Provenance: each value below was estimated by a machine-learned model emulating the named method, and none was calculated or measured. Some random noise has been added.

Result for the Cu(111)/VB(101) (CrB structure) junction incorporating S at an areal density of 8.9 nm^-2 (remark: not checked against measurements), ML-r2SCAN level, relaxed work of separation (cost per unit area of detaching the film, with the impurity on the more favourable face): 0.8 J/m².
For a layer of Co(0001) on a substrate of VB(111) (CrB structure) with 7.2 atoms/nm² of H sandwiched between them (remark: this method has passed no lab check, and failed one on pairs that react), the impurity-modified work of separation expected from ML-r2SCAN+rVV10 is 3.69 J/m2.
In the case of Nb(110) on HfO2(-111) (baddeleyite structure) with 5.7 atoms of B per square nanometre where the two meet (remark: not checked against measurements), the relaxed work of separation (cost per unit area of detaching the film, with the impurity on the more favourable face) from ML-r2SCAN is 1.4 J/m².
Applied to baddeleyite-type ZrO2(-111) covered first with 2.3e14 atoms/cm² of Mn and then with Ir(111) (remark: this method failed a lab check: a work of adhesion's change between two substrates), ML-r2SCAN+rVV10 gives the relaxed work of separation (impurity left on the energetically preferred surface) as 1.52 J/m².
What does ML-r2SCAN give for the work of separation of Mg(0001) on YSi(010) (CrB structure) with 1.18 ML of B where the two meet (remark: not checked against measurements)? about 1.7 J/m².
At the ML-r2SCAN level, the relaxed interfacial work of separation for the Au(111)/monoclinic tungsten trioxide-type WO3(001) interface with a sheet density of 1.0e15 H atoms per cm² (remark: not checked against measurements) is 0.01 J/m².
